Task: estimate the ML-r2SCAN result for Be2Zn6H4CSe3O18 in P21/c.
Answer: electronic dielectric constant 3.0

Task: estimate the ML-HSE06 result for Na₂Ge₂O₅ in Pbca, no. 61.
Answer: electronic dielectric constant 2.6

Task: estimate the ML-r2SCAN and r2SCAN+rVV10 result for Mg₁₀ZnSi₆Te₂₀ in P3̄1c, no. 163.
Answer: electronic dielectric constant 8

Task: estimate the ML-HSE06 result for Ba₂PbB₆O₁₂ in R3̄, no. 148.
Answer: electronic dielectric constant 2.9

Q: What does ML-r2SCAN0 give for Li₅Ag₁₅H₁₆F₄ in C2/m, no. 12?
A: The electronic dielectric constant is 5.2.

Task: estimate the ML-HSE06 result for CdSiP₂ in Pca2₁, no. 29.
Answer: electronic dielectric constant 9

Task: estimate the ML-r2SCAN result for AgSmS2 in R-3m.
Answer: clamped-ion permittivity ε_∞ computed with the r2SCAN functional 6.5

Task: estimate the ML-HSEsol result for Al₃CdSiSb₂As₃ in Pmn2₁, no. 31.
Answer: electronic dielectric constant 10

Task: estimate the ML-HSE06 result for BaCa₃F₈ in Pm3̄m, no. 221.
Answer: electronic dielectric constant 2.2

Task: estimate the ML-HSE06 result for Ti2Ga3Cu6B2Cl6F18 in P21/c.
Answer: electronic dielectric constant 2.9

Q: What does ML-r2SCAN give for C9H9Br3N2O3 in P-1?
A: The electronic dielectric constant is 3.0.

Task: estimate the ML-HSE06 result for MoO₃ in Ama2, no. 40.
Answer: electronic dielectric constant 4.4